These calculated values have been blurred a little, so none is exact

Formula & Symmetry & Case & Functional & Result \\
\hline
monoclinic hafnium(IV) oxide & #14 & Li hopping between interstitial positions, singly positive & approximate r²SCAN & migration energy in the (1 0 0) plane 1.09 eV \\
sapphire (aluminum(III) oxide) & - & (V_{O} + F_{O}) complex & approximate HSE & (+3/+2) level relative to the valence band maximum 2.91 eV \\